A fitted model's guesses for known or invented materials.

Q: What does ML-r²SCAN give for cubic HeLa₈N₈ [F-43m]?
A: The mh is 1.47 m₀.

Q: What does ML-r2SCAN+rVV10 give for Na2(HAsO3F)2·5H2O [C2/c]?
A: The formation energy is -1.39 eV per atom.

Q: What does ML-r2SCAN+U give for Ba3Li2NpFe14O27 [Cm]?
A: The bulk elastic modulus is 126 GPa.

Q: What does ML-r2SCAN+D3 give for amorphous Ge–Te–Se (21 at.% Ge, 65 at.% Te and 14 at.% Se) (remark: a learned potential made the glass)?
A: The energy of formation is 0.03 eV per atom.

Task: estimate the ML-r²SCAN result for the (310) surface of CaFe2H7 [I41md].
Answer: surface energy 0.84 J/m2

Q: What does ML-PBEsol give for hexagonal V₈SnC₄ (vanadium tin carbide) [P6₃/mmc]?
A: The resistivity ρ at 300 K is 56 uOhm cm.

Q: What does ML-r²SCAN give for Mg3BeZn2As4 [P42mc]?
A: The modulus of elasticity in shear is 32.4 GPa.

Task: estimate the ML-PBEsol result for cubic intermetallic IrAg₃ [Pm-3m].
Answer: resistivity ρ at 300 K 7.2 uOhm cm